Estimated by a model fitted to DFT

With surrogate HSE06, we obtain for the first-neighbour pair formed by the Be-on-Hf substitution and the Be-on-Hf substitution in monoclinic HfO2 a reaction energy gain for Be_Hf(0) + Be_Hf(0) → Be_Hf–Be_Hf(0) of 1.95 eV.
Calculations on interstitially diffusing Sn in the 0 charge state in SiC (3C) with ML-predicted r2SCAN yield an energy barrier for diffusion (excluding formation) of 2.12 eV.
Calculations on the Sb-on-Al substitution immediately neighbouring C substituting for O in α-Al2O3 (R-3c) with surrogate HSE06 yield a binding energy of the complex formed via C_O(-2) + Sb_Al(-2) → C_O–Sb_Al(-4) of -0.22 eV.